formula	symmetry	system	functional	remark	result
Sr15Ca2Y3Ge40 (strontium calcium yttrium germanide)	I4/mcm	(101)-oriented surface	ML-r²SCAN	-	surface energy γ 0.7 J m⁻²
AgTiO3 (silver titanium oxide)	P-1	-	ML-r²SCAN	-	average linear thermal expansivity at room temperature 8 10⁻⁶/K
amorphous Sb88Sc12 oxide	-	-	an ML model of a learned potential	-	mass density (ρ) 4.3 g/cm^3
N10In7	C2/m	(112) surface	ML-r²SCAN	-	surface energy γ 0.6 J m⁻²
crystalline RuTa on amorphous HfSiO4 with 7 O/nm² between them	-	-	ML-r²SCAN	a learned potential made the glass	unrelaxed W_sep 1.5 J m⁻²
ordered In0.75Al0.25N	Cm	S(N) center	ML-r²SCAN with HSE06 band edges	further charges may be stable	(0/+) level relative to the valence band maximum 1.4 eV
PbTi2O6 (lead titanium oxide)	P-31m	-	ML-r²SCAN	-	shear modulus μ 86 GPa
orthorhombic YSi(111)/tetragonal Sn(100), fit 3	-	-	ML-r²SCAN+rVV10	this method failed a lab check	work of separation per unit area 1.5 J m⁻²
Ag2ZnSiSe3S	Cm	-	ML-r²SCAN	-	hole effective mass mh* 0.8 mₑ
fcc NpH2	-	-	ML-r²SCAN	-	formation energy -0.5 eV atom⁻¹
Ag2CuO2 (silver copper oxide)	C2/m	(11-2)-oriented surface	ML-r²SCAN	-	surface energy γ 0.7 J m⁻²
Ca6N3H2Br	P-3m1	-	ML-r²SCAN	-	electron effective mass 1.2 mₑ